| Formula | Space group | Functional | Remark | Result |
|---|---|---|---|---|
| NaLiCr$_{2}$O$_{7}$ | Cmcm | ML-r²SCAN | - | estimated energy band gap 2.72 eV |
| amorphous Si76P17Ge7 oxide | - | ML-r2SCAN+rVV10 | a learned potential made the glass | formation energy -2.75 eV/atom |